# Learned estimates of DFT results for possibly hypothetical materials

Within ML-HSE06 + spin-orbit coupling, In0.3125Ga0.6875As/Ge on GaAs(001) (remark: this method failed a lab check) is found to have a band offset CBM(second layer) − CBM(first layer) of 0.3 eV.
the interface of InAs0.1875P0.375Sb0.4375 with In0.75Ga0.25As, pseudomorphic on InAs(001) was studied in ML-HSE06 + spin-orbit coupling (remark: this method failed a lab check), where its band offset CBM(second layer) − CBM(first layer) equals -0.4 eV.
the interface of In0.625Al0.375As with In0.1875Al0.8125As0.375Sb0.625, pseudomorphic on InP(001) was studied in ML-HSE06 + spin-orbit coupling (remark: this method failed a lab check), where its band offset CBM(second layer) − CBM(first layer) equals 0.6 eV.
Within ML-HSE06 + spin-orbit coupling, the interface of In0.6875Ga0.3125As0.6875Sb0.3125 with In0.125Al0.125Ga0.75Sb, pseudomorphic on GaSb(001) (remark: this method failed a lab check) is found to have a band offset CBM(second layer) − CBM(first layer) of 0.8 eV.
Within ML-HSE06 + spin-orbit coupling, the interface of InAs0.0625P0.9375 with AlAs0.5Sb0.5, pseudomorphic on InP(001) (remark: this method failed a lab check) is found to have a band offset CBM(second layer) − CBM(first layer) of 0.6 eV.
Within ML-HSE06 + spin-orbit coupling, the interface of Al0.6875Ga0.3125As0.75P0.25 with AlAs0.8125Sb0.1875, pseudomorphic on GaAs0.5P0.5(110) (remark: this method failed a lab check) is found to have a band offset CBM(second layer) − CBM(first layer) of -0.3 eV.
In0.75Al0.25P/Al0.3125Ga0.6875As on Ge(110) was studied in ML-HSE06 + spin-orbit coupling (remark: this method failed a lab check), where its band offset CBM(second layer) − CBM(first layer) equals 0.1 eV.
Within ML-HSE06 + spin-orbit coupling, the interface of In0.5625Ga0.4375As with InAs, pseudomorphic on GaAs(001) (remark: this method failed a lab check) is found to have a band offset CBM(second layer) − CBM(first layer) of -0.2 eV.
the interface of ZnS0.25Se0.4375Te0.3125 with Al0.875Ga0.125As0.5625P0.4375, pseudomorphic on GaAs(001) was studied in ML-HSE06 + spin-orbit coupling (remark: this method failed a lab check), where its band offset CBM(second layer) − CBM(first layer) equals -0.1 eV.
In0.3125Ga0.6875As/In0.9375Ga0.0625P on InAs0.5625P0.4375(001) was studied in ML-HSE06 + spin-orbit coupling (remark: this method failed a lab check), where its band offset CBM(second layer) − CBM(first layer) equals 0.3 eV.
Within ML-HSE06 + spin-orbit coupling, the interface of Si0.5Ge0.5 with Si0.6875Ge0.3125, pseudomorphic on Si(110) (remark: this method failed a lab check) is found to have a band offset CBM(second layer) − CBM(first layer) of 0.0 eV.
the interface of Ge with Al0.375Ga0.625As0.5625P0.4375, pseudomorphic on Si0.625Ge0.375(110) was studied in ML-HSE06 + spin-orbit coupling (remark: this method failed a lab check), where its band offset CBM(second layer) − CBM(first layer) equals 0.2 eV.
the interface of CdSe0.1875Te0.8125 with Hg0.25Zn0.0625Cd0.6875Te, pseudomorphic on CdTe(110) was studied in ML-HSE06 + spin-orbit coupling (remark: this method failed a lab check), where its band offset CBM(second layer) − CBM(first layer) equals -0.1 eV.
the interface of Al0.0625Ga0.9375As0.1875P0.8125 with Al0.875Ga0.125P, pseudomorphic on GaAs(001) was studied in ML-HSE06 + spin-orbit coupling (remark: this method failed a lab check), where its band offset CBM(second layer) − CBM(first layer) equals -0.4 eV.
Within ML-HSE06 + spin-orbit coupling, In0.5625Ga0.4375As0.5P0.5/In0.3125Al0.25Ga0.4375As on AlSb(001) (remark: this method failed a lab check) is found to have a band offset CBM(second layer) − CBM(first layer) of 0.1 eV.
Within ML-HSE06 + spin-orbit coupling, the interface of In0.125Ga0.875As with Zn0.5625Mg0.4375Se, pseudomorphic on ZnSe(001) (remark: this method failed a lab check) is found to have a band offset CBM(second layer) − CBM(first layer) of 0.4 eV.
Within ML-HSE06 + spin-orbit coupling, the interface of Ge0.9375Sn0.0625 with GaP, pseudomorphic on Ge(001) (remark: this method failed a lab check) is found to have a band offset CBM(second layer) − CBM(first layer) of 0.0 eV.
Within ML-HSE06 + spin-orbit coupling, GaAs0.875P0.125/GaAs0.9375Sb0.0625 on GaAs(001) (remark: this method failed a lab check) is found to have a band offset CBM(second layer) − CBM(first layer) of -0.1 eV.
the interface of AlAs with In0.125Al0.75Ga0.125As0.0625P0.0625Sb0.875, pseudomorphic on GaSb(110) was studied in ML-HSE06 + spin-orbit coupling (remark: this method failed a lab check), where its band offset CBM(second layer) − CBM(first layer) equals 0.7 eV.
Within ML-HSE06 + spin-orbit coupling, the interface of ZnSe0.8125Te0.1875 with In0.4375Ga0.5625As, pseudomorphic on In0.625Al0.375As(001) (remark: this method failed a lab check) is found to have a band offset CBM(second layer) − CBM(first layer) of -0.6 eV.
the interface of AlAs0.6875P0.3125 with Al0.5625Ga0.4375As, pseudomorphic on GaAs(001) was studied in ML-HSE06 + spin-orbit coupling (remark: this method failed a lab check), where its band offset CBM(second layer) − CBM(first layer) equals 0.4 eV.
the interface of Al0.1875Ga0.8125As with Si, pseudomorphic on ZnSe(110) was studied in ML-HSE06 + spin-orbit coupling (remark: this method failed a lab check), where its band offset CBM(second layer) − CBM(first layer) equals -0.5 eV.
the interface of In0.25Ga0.75As with In0.5Ga0.5As0.5625Sb0.4375, pseudomorphic on InP(110) was studied in ML-HSE06 + spin-orbit coupling (remark: this method failed a lab check), where its band offset CBM(second layer) − CBM(first layer) equals 0.3 eV.
the interface of AlAs0.6875Sb0.3125 with In0.125Al0.625Ga0.25As0.5Sb0.5, pseudomorphic on InP(001) was studied in ML-HSE06 + spin-orbit coupling (remark: this method failed a lab check), where its band offset CBM(second layer) − CBM(first layer) equals 0.3 eV.
Within ML-HSE06 + spin-orbit coupling, the interface of Si0.125Ge0.875 with Zn0.0625Cd0.375Mg0.5625S, pseudomorphic on Ge(001) (remark: this method failed a lab check) is found to have a band offset CBM(second layer) − CBM(first layer) of -0.1 eV.
the interface of Al0.75Ga0.25P with Al0.1875Ga0.8125As, pseudomorphic on ZnS0.0625Se0.8125Te0.125(110) was studied in ML-HSE06 + spin-orbit coupling (remark: this method failed a lab check), where its band offset CBM(second layer) − CBM(first layer) equals 0.2 eV.
Within ML-HSE06 + spin-orbit coupling, the interface of GaAs0.1875Sb0.8125 with Al0.3125Ga0.6875As0.0625Sb0.9375, pseudomorphic on GaSb(001) (remark: this method failed a lab check) is found to have a band offset CBM(second layer) − CBM(first layer) of 0.4 eV.
the interface of ZnS0.3125Te0.6875 with Zn0.5625Cd0.4375S0.9375Te0.0625, pseudomorphic on In0.5625Ga0.4375P(001) was studied in ML-HSE06 + spin-orbit coupling (remark: this method failed a lab check), where its band offset CBM(second layer) − CBM(first layer) equals -0.6 eV.
Within ML-HSE06 + spin-orbit coupling, In0.5625Al0.0625Ga0.375As/Zn0.6875Cd0.3125Se0.5625Te0.4375 on GaAs(001) (remark: this method failed a lab check) is found to have a band offset CBM(second layer) − CBM(first layer) of 0.5 eV.
the interface of Zn0.1875Cd0.8125Se with In0.3125Al0.6875As0.875Sb0.125, pseudomorphic on MgS0.5Te0.5(110) was studied in ML-HSE06 + spin-orbit coupling (remark: this method failed a lab check), where its band offset CBM(second layer) − CBM(first layer) equals 0.5 eV.
Within ML-HSE06 + spin-orbit coupling, the interface of In0.4375Ga0.5625P with MgS, pseudomorphic on GaAs(001) (remark: this method failed a lab check) is found to have a band offset CBM(second layer) − CBM(first layer) of 0.4 eV.
Within ML-HSE06 + spin-orbit coupling, the interface of In0.8125Ga0.1875As0.1875P0.8125 with In0.8125Al0.1875As, pseudomorphic on In0.6875Ga0.3125As(001) (remark: this method failed a lab check) is found to have a band offset CBM(second layer) − CBM(first layer) of -0.2 eV.